Q: What does ML-r2SCAN meta-GGA give for AlZn2Ge6 (space group P4/mmm, tetragonal)?
A: The bandgap calculated with spin–orbit coupling (SOC) is 0.00 eV.